Approximate values: calculated results with some random noise added.

The approximate r²SCAN migration barrier in all three dimensions for Ag migration by the vacancy mechanism in W (Im-3m, bcc, on W's site, paired with a vacancy of W) is 2.0 eV.
Approximate r²SCAN | Cl migration by the interstitial mechanism in CdTe (F-43m, zinc-blende, charge +1) | migration barrier in all three dimensions | about 0.73 eV
The GB segregation energy E$_{seg}$ per defect for the Cu Σ9(221) grain boundary with C at interstitial site 3 (2× supercell), according to approximate r²SCAN, is -0.9 eV.
We consider the Au host with Br solute at T = 600 K, for which the approximate r²SCAN solute segregation energy at the strongest trapping site is -0.65 eV.
The short answer is that the approximate HSE06 migration barrier in all three dimensions for interstitial In diffusion in AlAs (No. 216, zinc-blende, charge state +3) is about 1.22 eV.
The approximate r²SCAN value of the CBM of In$_{0.5}$Al$_{0.5}$As relative to In$_{0.5}$Ga$_{0.5}$As for the In$_{0.5}$Al$_{0.5}$As-on-In$_{0.5}$Ga$_{0.5}$As(001) heterointerface is 0.59 eV.
The approximate HSE06 data give the binding energy E$_{b}$ (isolated defects minus complex) for neutral defects for a complex of C on the Si site and C on the Si site (CSi–CSi) in 4H-SiC as 0.2 eV.
For the (+1/0) CTL above the VBM of C on O's site next to a vacancy of O in α-Al2O3 (R-3c), approximate r²SCAN yields about 3.85 eV.
Density functional theory with approximate r²SCAN with HSE06 band edges puts the hole injection barrier for a Ta$_{5}$Si$_{3}$/Si (001) stack, with Bi segregation (remark: this method failed its lab check) at about 0.95 eV.
At the approximate HSE06 level, the transfer energy from bulk Si to bulk GaP for the Li interstitial at the interface between GaP and the Si(001) substrate (1.69×10¹⁴ cm⁻²) is 0.50 eV.
Modelling Pd migration by the vacancy mechanism in Ta (Im-3m, bcc, on Ta's site, paired with a vacancy of Ta) with approximate r²SCAN, one finds that the vacancy formation energy is 2.44 eV.
Approximate r²SCAN+rVV10 with HSE06 band edges | rhombohedral Bi$_{2}$Te$_{3}$ (0001)/cubic GaN (110) | CBM of the film relative to the substrate | about -2.53 eV
For reference, the approximate HSE06 (0 0 1) in-plane migration barrier for interstitial Ti diffusion in YOF (No. 166, rhombohedral, charge state +4) (remark: r2SCAN's barrier changed by +0.55 eV from the smaller supercell to the larger, so it may not be converged in the cell's size; In r2SCAN a form with the displaced host atom further from the guest, or the host further rearranged, lies up to 0.8 eV below the lowest compact form; In r2SCAN the search met a form with two or more host atoms on other elements' sites, 3.5 eV under the path's top; The r2SCAN search in 96 sites also met a path whose top is at only about 2.0 eV) is 2.7 eV.
Approximate r²SCAN puts the E(solute at interface) − E(solute in bulk GaP) for the O interstitial at the interface between GaP and the Si(001) substrate (1.69×10¹⁴ cm⁻²) at about -1.60 eV.
For vacancy-mediated Ru diffusion on the Ni sublattice in NiSi (No. 62, orthorhombic), the approximate r²SCAN upper-bound estimate of the three-dimensional migration energy barrier is 2.9 eV.
In this work, the VBM of the bottom layer relative to the top layer for a PtSe$_{2}$/MoTe$_{2}$ van der Waals heterostructure (remark: this method failed a lab check: barrier for holes) at the approximate r²SCAN+rVV10 with HSE06 band edges level is about 0.49 eV.
The predicted metastable (+1/0) CTL below the CBM for a complex of O at the N position and Ge at the Si position (ON–GeSi) in β-Si$_{3}$N$_{4}$, using approximate HSE06, is about 2.3 eV.
